Properties predicted by machine learning for possibly hypothetical materials (not simulated directly).

Calculations on the junction between Al₀.₁₂₅In₀.₈₇₅P and In₀.₂₅Al₀.₇₅As₀.₂₅Sb₀.₇₅, coherently strained to (001)-oriented Al₀.₉₃₇₅Ga₀.₀₆₂₅Sb with ML-HSE06 + SOC (remark: this method failed a lab check) yield an electron barrier from the first layer into the second of 0.83 eV.